Estimates, from a fitted model

# ML-estimated band gap [electron-volts]; ML-estimated average atomic volume [Å³]
Na3TbCl6 [P2_1/c] 6.2 25.2
Ru2SeO7 1.3 12.41
Cu1.7Ag0.1S 1.9 15.77
TiHg2S4 1.8 22.5
Sr3B2N4 3.5 16.40
Ba1.95Ca0.05As2Se5 1.5 29.3
K2LiPS4 3.7 24.4
LaSe0.3S1.7 2.0 23.6
KAg2BiS3 1.5 24.5
Ca3Ag2Ge2Se8 2.0 24.9
Ag2RuS10 1.4 21.0
ZnS0.68O0.32 [F-43m] 3.0 17.04
Sc3Cr(BrO2)3 2.5 16.84
SmDyS3 2.2 22.5
RbNa7.97K0.03Ga3As6 1.1 25.0
Na3AgSn3Se8 1.8 27.0
Zn3Se2S [Cc] 2.9 21.7
BiAuSeI4 [I-4] 1.3 36.7
CuPbS0.43Se1.57 0.70 24.1
K0.6Cs1.4PdCl4 1.9 33.5
YbV0.92Cr0.08O4 3.6 12.91
Rb1.54Cu1.29Ti6.71O16 2.2 12.47
BaCaZnAs2 1.1 26.6
rubidium tellurate 3.6 19.49
Na2Se0.8S0.2 2.1 25.4
HoFe6S8 0.58 16.89
La2MnS4 2.1 23.1
C0.8O0.2 2.3 10.74
Te3SnAg2 0.23 32.1
NaZnO2 3.1 12.33
SrAg2O2 [I4_1/amd] 2.9 16.63
S0.99Te0.01 [Pnnm] 2.7 26.4